Task: estimate the ML-HSE06 result for HgRb$_{2}$S$_{2}$ in I4/mmm, no. 139.
Answer: ε$_{inf}$ 3.29